Estimated by a model fitted to DFT

Compound, Method, Remark, Work of separation [J/m²]
CoF2(110)/Na4OI2(001), ML-predicted r²SCAN+rVV10, -, 0.5
YMg(110)/CoSi(110), ML-predicted r²SCAN+rVV10, -, 3
hexagonal GaN(10-10)/ZnSiN2(100), ML-predicted r²SCAN+rVV10, -, 4.3
Pm-3m HfRu(111) on Cmcm LaRh(001), ML-predicted r²SCAN+rVV10, -, 3.3
Pna21 ZnSiN2(100) on Fd-3m Si(111), ML-predicted r²SCAN+rVV10, -, 2.2
Pd3Sn(111)/TaIr3(111), ML-predicted r²SCAN+rVV10, -, 4.4
Ti8C5(01-12)/FeAl3Si2(100), ML-predicted r²SCAN+rVV10, -, 2.8
TiC(100)/TiNiSn(110), ML-predicted r²SCAN+rVV10, this method failed a lab check: work of separation, 2.5
FePt(100)/YMg(111), ML-predicted r²SCAN+rVV10, -, 3.6
Ag(001) on AlN(11−20) (wurtzite type), ML-predicted r²SCAN+rVV10, this method failed its lab check, 1.2
Pm-3m PrB6(111) on Fm-3m Al(111), ML-predicted r²SCAN+rVV10, -, 1.4
Nb3Ge(110)/Co2FeAl(111), ML-predicted r²SCAN+rVV10, -, 4.8